Surrogate-model predictions

{"formula": "bixbyite In2O3", "case": "Ti at a site normally held by In directly beside one N atom in place of a host O atom", "xc": "ML-predicted HSE06", "binding energy, neutral complex from neutral partners [eV]": 1.24}
{"formula": "Al2O3", "case": "0 state of the interstitial C atom, θ-phase", "xc": "ML-HSE06", "migration enthalpy [eV]": 1.56}
{"formula": "beta-Ga2O3", "case": "complex of an extra, interstitial Cu atom and a Li atom at an interstitial site", "xc": "surrogate HSE06", "neutral complex dissociation energy [eV]": 0.93}
{"formula": "rutile SnO2", "case": "P_Sn-Li_i complex", "xc": "ML-HSE06", "energy lowering upon pairing, P_Sn(+1) + Li_i(+1) → P_Sn–Li_i(+2) [eV]": -0.01}
{"formula": "TiN", "sg": "Fm-3m", "case": "interstitial He atom, rock-salt", "xc": "ML-predicted r2SCAN", "energy barrier for diffusion (excluding formation) [eV]": 0.5}
{"formula": "InP", "sg": "F-43m", "case": "Pd migration by the interstitial mechanism, zinc-blende, charge +2", "xc": "surrogate r2SCAN", "diffusion barrier [eV]": 0.86}
{"formula": "wurtzite GaN", "sg": "P63mc", "case": "substitutional Zr on the Ga site and a single C atom replacing N on neighbouring sites", "xc": "ML-estimated HSE06", "binding energy (positive if they attract) (Fermi level at the valence band's top) [eV]": -0.28}
{"formula": "sphalerite (ZnS)", "case": "interstitial Be paired with Mg substituting for Zn at nearest-neighbour distance", "xc": "estimated HSE06", "stabilization energy of the pair in Mg_Zn(0) + Be_i(0) → Mg_Zn–Be_i(0) [eV]": 0.17}